Estimates for ideal, clean interfaces

When Pm-3m MgAu(100) on P63/mmc WS2(0001) is calculated with estimated r2SCAN+rVV10 (remark: this method failed a lab check: work of separation), the interfacial work of separation is 1 J m⁻².

We ran estimated r2SCAN+rVV10 on Ir (111) on trigonal Pr$_2$O$_3$ (0001) (remark: this method failed a lab check: work of separation) and found that its interfacial work of separation is 1.8 J m⁻².

We ran estimated r2SCAN+rVV10 on Im-3m Ta(110) on Fd-3m MgCu2(100) and found that its interfacial work of separation is 3.4 J m⁻².

We ran estimated r2SCAN+rVV10 on Ta (110)/IrO$_2$ (101) (rutile structure) (remark: this method has passed no lab check, and failed one on pairs that react) and found that its interfacial work of separation is 5.6 J m⁻².

When P4/mmm NbIr(100) on Pm-3m MgAg(110) is calculated with estimated r2SCAN+rVV10, the interfacial work of separation is 3.3 J m⁻².

We ran estimated r2SCAN+rVV10 on Fm-3m Al(100) on Cmcm ScSi(001) and found that its interfacial work of separation is 1.8 J m⁻².

When Fm-3m VN(100) on P6/mmm TiB2(10-11) is calculated with estimated r2SCAN+rVV10, the interfacial work of separation is 2.4 J m⁻².

When CuPd(110) on LiGaO2(100) (β-NaFeO2 structure) is calculated with estimated r2SCAN+rVV10 (remark: this method failed a lab check: a work of adhesion's change between two substrates), the interfacial work of separation is 1.7 J m⁻².

When LaGa$_2$ (10$\bar{1}$2) on NbO (100) is calculated with estimated r2SCAN+rVV10, the interfacial work of separation is 2.6 J m⁻².

We ran estimated r2SCAN+rVV10 on TiGa$_3$ (112) on TcP$_3$ (100) (remark: this method failed a lab check: work of separation) and found that its interfacial work of separation is 2.3 J m⁻².

When SrMg (100) on ThTe (110) is calculated with estimated r2SCAN+rVV10, the interfacial work of separation is 1.1 J m⁻².

We ran estimated r2SCAN+rVV10 on cubic CuI (100) on tetragonal GeO$_2$ (100) and found that its interfacial work of separation is 0.4 J m⁻².